ML-r2SCAN predicts that Li6O (I4/mmm, tetragonal) has a net magnetization of 0.00 Bohr magnetons per atom.
ML-r2SCAN+rVV10, against HSE06's band edges predicts that gallium replacing zinc in CdZn2O3 (Cmc2_1, orthorhombic) has an ionization energy of the deepest defect level, measured from the nearer band edge of 0.16 eV.
ML-r2SCAN+rVV10 and r2SCAN predicts that PtP2S6 (C2, monoclinic) has an Eb (electron polaron) of 9 meV.
ML-r2SCAN+U predicts that Ca3SiO5 (R-3m, rhombohedral) has an estimated lowest direct bandgap of 4.1 eV.